Machine-learning estimates, not calculations

[ML-estimated r2SCAN+rVV10] tetragonal Cu2HgSiTe4(001) on orthorhombic RuP2(101): work of separation = 1.2 J/m²